A fitted model's guesses for possibly hypothetical materials.

With ML-HSE06+D3, we obtain for Cd3MgO4 in I-42m a predicted band gap in the presence of spin-orbit coupling of 1.93 eV.
Calculations on Ti5HfC6 in P-3m1 with ML-r2SCAN yield a predicted band gap in the presence of spin-orbit coupling of 0.00 eV.
Calculations on TlCrGeSeS3 in R-3 with ML-HSE06 yield a predicted band gap in the presence of spin-orbit coupling of 1.86 eV.
With ML-r2SCAN, we obtain for Au4HfYK2 in P-3 a predicted band gap in the presence of spin-orbit coupling of 0.00 eV.